Neither calculated nor measured, every value below is a machine-learned model's estimate of what the named method would find. Some random noise has been added.

As for Li(110) on B-terminated TiB2(0001) with oxygen at an areal density of 11.4 nm^-2 trapped beneath the film (remark: not checked against measurements), the relaxed separation work with surrogate DFT-r2SCAN comes out at 0.3 J m-2.
In the case of an interface holding a sheet density of 1.1e15 boron atoms per cm² between Ce(111) and MoB(110) (remark: not checked against measurements), the separation energy per unit area (after relaxation, impurity kept on the side that minimizes the energy) from surrogate DFT-r2SCAN is 3.9 J m-2.
For LiTaO3(10-10) covered first with phosphorus at 2/3 monolayer coverage and then with Au(111) (remark: this method failed a lab check: a work of adhesion's change between two substrates), the surrogate r²SCAN+rVV10 impurity-modified work of separation is 1.1 J m-2.
Turning to Ni(111) on β-gallia-structured Al2O3(100) with an amount of fluorine equivalent to 0.60 ML where the two meet (remark: this method failed a lab check: a work of adhesion's change between two substrates), the surrogate r²SCAN+rVV10 relaxed separation energy per unit area amounts to 0.5 J m-2.
For a system consisting of Co(0001) on ScPO4(100) with a sheet density of 1.2e15 carbon atoms per cm² where the two meet (remark: not checked against measurements), the surrogate DFT-r2SCAN interfacial work of separation (both surfaces relaxed, impurity retained by the one that binds it more strongly) is about 0.3 J m-2.
